Estimates, from a fitted model

# ML-estimated lattice parameter c [Å]; ML-estimated formation enthalpy [eV/atom]; ML-estimated thermal conductivity [W/(m K)]
Nb2Bi2Pb0.75Co0.25O9 (space group I4/mmm) 19.64 -2.1 1.07